Values estimated by a neural network for known or invented materials (not simulated directly)

monoclinic Rb2Ag3Ga2 (space group P21/c) by ML-r²SCAN -> formation energy -0.1 eV/atom
Si-Ga-O-N glass (cation ratio Si:Ga = 61:39, N/(N+O) = 0.47) by ML-r2SCAN+rVV10 (remark: a learned potential made the glass) -> formation energy -1.7 eV/atom